# Learned estimates of DFT results for real and hypothetical materials (not first-principles results)

With ML-HSEsol, we obtain for GaZnLiSi<sub>3</sub>AsSe [R-3m] an enthalpy of formation of -0.43 eV per atom.
Calculations on a two-layer Nb<sub>2</sub>GeTe<sub>4</sub> slab with ML-r2SCAN+rVV10 (remark: this method failed a lab check) yield an energy per unit area required to separate the layers of 0.328 J m-2.
Calculations on vacancy-mediated lanthanum self-diffusion in Bi<sub>3</sub>CuLa<sub>5</sub> [P6<sub>3</sub>/mcm] (path: the easiest) with ML-r2SCAN+rVV10 on a learned potential's paths yield a migration barrier E<sub>m</sub> of 0.88 eV.
With ML-DFT (r2SCAN), we obtain for GaBi<sub>2</sub>Po [Cmcm] a plasma frequency of 5.21 eV.
With ML-DFT (r2SCAN), we obtain for SrC(110) [C2/m] a workfunction of 2.60 eV.
With ML-r2SCAN+U, we obtain for AgFeLi<sub>3</sub>As<sub>2</sub>O<sub>8</sub> [P-1] a K<sub>0</sub> of 80 GPa.
Calculations on PtMgSrGe<sub>2</sub> [I-4m2] with ML-DFT (r2SCAN) yield a shear modulus μ of 46.6 GPa.
Calculations on barium substituting for cesium in CsBSe<sub>3</sub> [P2<sub>1</sub>/c] (under the most favorable growth conditions for the defect) with ML-r2SCAN+rVV10 with HSE06 band edges (remark: further charges may be stable) yield a defect formation energy at mid-gap of 1.24 eV.
With ML-r2SCAN with HSE06 band edges, we obtain for the interface between ZrNi<sub>2</sub>Si<sub>2</sub> and ZnO(0001) (remark: this method failed a lab check) a barrier height Φ<sub>Bn</sub> of -0.96 eV.
Calculations on an isolated P impurity in V [I4/mmm] with ML-DFT (r2SCAN) yield a solution energy referenced to the solute's elemental chemical potential of -2.12 eV.
With ML-r2SCAN+rVV10 with HSE06 band edges, we obtain for BiI<sub>3</sub>(0001) on top of CaO(100) a band offset VBM(BiI<sub>3</sub>) − VBM(CaO) of -1.25 eV.
With ML-DD-RSH-CAM, we obtain for a hydrogen interstitial in Y<sub>13</sub>Lu<sub>3</sub>O<sub>24</sub> [P1] (remark: further charges may be stable) a transition level ε(+1/0) measured from the VBM of 4.78 eV.